{"compound": "ZnMn2F6", "space_group": "No. 58", "method": "ML-r2SCAN+U", "conduction-band effective mass [mₑ]": 0.53}
{"compound": "Ti4Nb3Sn", "space_group": "No. 229", "method": "ML-r2SCAN", "ħω_p [eV]": 3.81}
{"compound": "NaCuSbAs", "space_group": "Pna21", "method": "ML-HSE06", "predicted bandgap energy [eV]": 0.77}
{"compound": "CsKMoO4", "space_group": "C2", "method": "ML-r2SCANh", "optical dielectric constant": 2.51}
{"compound": "film of SrO(100) [Fm-3m] on CaI2(0001) [P-3m1]", "method": "ML-r2SCAN+rVV10 with HSE06 band edges", "valence band lineup (SrO measured from CaI2) [eV]": 2.11}
{"compound": "Sc2V2C3", "space_group": "No. 12", "system": "(101) surface plane", "method": "ML-r2SCAN+rVV10", "electron work function [eV]": 3.67}
{"compound": "K3Cu3P2", "space_group": "No. 166", "system": "(11-20) surface plane", "method": "ML-r2SCAN", "ionization energy [eV]": 2.13}
{"compound": "crystalline Ta3LaN4 on a-Al2O3", "method": "ML-r2SCAN", "remark": "a learned potential made the glass; this method failed a lab check", "gate electrode EWF [eV]": 3.87}
{"compound": "Zr3Ga on a-SiO2", "method": "ML-r2SCAN", "remark": "a learned potential made the glass", "work of adhesion W_ad for rigid separation [J/m²]": 2.19}
{"compound": "Cd0.8125Zn0.1875Se/Hg0.5Cd0.3125Mg0.1875Se interface, pseudomorphic on ZnSe0.8125Te0.1875(001)", "method": "ML-HSE06 with spin–orbit coupling", "remark": "this method failed a lab check", "valence band lineup (Zn0.1875Cd0.8125Se measured from Hg0.5Cd0.3125Mg0.1875Se) [eV]": -0.19}
{"compound": "amorphous Si30.2Ti4.9O54.5N10.4", "method": "ML-r2SCAN", "remark": "a learned potential made the glass", "E_form [eV/atom]": -2.58}
{"compound": "Cu2O(110) [Pn-3m]/ZnP2(001) [P4_32_12] interface, coincidence cell 2", "method": "ML-r2SCAN+rVV10", "remark": "this method failed a lab check", "W_sep [J/m²]": 1.35}
{"compound": "NbPo4", "space_group": "P4/ncc", "system": "(112) surface", "method": "ML-r2SCAN+rVV10", "surface formation energy [J/m²]": 0.35}
{"compound": "interface between YZn12 and AlGaN2(000-1)", "method": "ML-r2SCAN", "specific interfacial energy [J/m²]": 1.42}
{"compound": "monolayer Bi2Se3 on an Au(100) electrode", "method": "ML-r2SCAN+rVV10", "work of adhesion W_adh for rigid separation [J/m²]": 0.76}
{"compound": "Ir(Zn) alloy at 650 K", "method": "ML-r2SCAN", "grain boundary segregation free energy [eV]": -0.31}